Machine-learning estimates, not calculations

α-quartz SiO2, nearest-neighbor pair of an extra, interstitial F atom and an extra, interstitial Cu atom by estimated HSE06 -> equilibrium binding energy at the valence band's top -0.33 eV
3C-SiC (F-43m), substitutional Ge on the Si site paired with a vacancy on the C sublattice at nearest-neighbour distance by surrogate HSE06 (remark: shallow levels aren't counted) -> location of ε(+1/0) above the valence band edge 1.85 eV
rock-salt MgO, Mg vacancy beside Ge in place of one Mg atom by ML-predicted HSE06 (remark: shallow levels aren't counted) -> ε(+1/0) − E_V 0.45 eV
zinc-blende GaP (F-43m), In on Ga's site next to Zn on Ga's site by ML-estimated HSE06 -> binding energy (positive if they attract) (between neutral defects) 0.01 eV
alpha-SnO (P4/nmm), interstitial Na next to interstitial vanadium (V, which isn't a vacancy) by surrogate HSE06 hybrid DFT -> complex binding energy (> 0 is attractive) for Fermi energy at mid-gap -0.29 eV
monoclinic HfO2, Nb-on-Hf substitution and a single Cu interstitial side by side by estimated HSE06 (remark: shallow levels aren't counted) -> transition level above valence band (+3/+2) 2.08 eV
bulk hexagonal BN, single Si atom replacing B immediately neighbouring the Ca_B substitutional defect by surrogate HSE06 (remark: shallow levels aren't counted) -> thermodynamic 0/-1 level above the valence band 4.17 eV
zinc-blende AlAs, Al atom occupying an As site next to substitutional Li on the Al sublattice by ML-predicted HSE06 (remark: shallow levels aren't counted) -> transition level above valence band (+2/+1) 0.47 eV
silicon, Ag on Si's site next to Al on Si's site by ML-estimated HSE06 -> binding energy (positive if they attract) (Ag_Si(+1) + Al_Si(-1) → Ag_Si–Al_Si(0)) 1.21 eV
BeO (P63mc), Ge_int, q = +4, wurtzite by ML-predicted r2SCAN -> migration enthalpy 2.64 eV
hafnon, HfSiO4, vacancy left by a missing Hf atom adjacent to C at a site normally held by O by estimated HSE06 -> reaction energy gain for C_O(+2) + v_Hf(-4) → C_O–v_Hf(-2) 4.63 eV
C (Fd-3m), Bi on C's site next to Br on C's site by ML-estimated HSE06 (remark: shallow levels aren't counted) -> transition level above valence band (-1/-2) 5.08 eV
GeO2 (P42/mnm), mobile interstitial Mo in charge state +3, rutile by ML-estimated r2SCAN -> diffusion barrier 2.15 eV
Al2O3 (R-3c), +1 state of the interstitial N atom, corundum by surrogate r2SCAN -> migration barrier 2.52 eV
fluorite CaF2, Zn_Ca substitutional defect next to O occupying one F site by ML-predicted HSE06 -> binding energy for O_F(+1) + Zn_Ca(+1) → O_F–Zn_Ca(+2) 0.67 eV
cuprite Cu2O, single Cl atom replacing O in the first coordination shell of substitutional C on the O site by ML-predicted HSE06 -> fixed-charge binding energy for C_O(-1) + Cl_O(+1) → C_O–Cl_O(0) 0.66 eV